Estimates for ideal, clean interfaces

crystal & method & remark & work of separation [J/m²] \\
\hline
Mo$_{2}$C (111) (Pbcn)/ZnAl$_{2}$S$_{4}$ (100) (Fd$\bar{3}$m) stack & surrogate r²SCAN+rVV10 & this method failed a lab check: work of separation & 2.18 \\
FeNi$_{3}$ (110) (Pm$\bar{3}$m)/La$_{2}$O$_{2}$Te (103) (I4/mmm) stack & surrogate r²SCAN+rVV10 & this method failed a lab check: work of separation & 1.49 \\
P63/mmc MoTe2(0001) on P-3m1 Li2CeP2(0001) & surrogate r²SCAN+rVV10 & - & 0.36 \\
P21/c MoO2(10-1) on P-3m1 Sc2C(10-10) & surrogate r²SCAN+rVV10 & - & 2.51 \\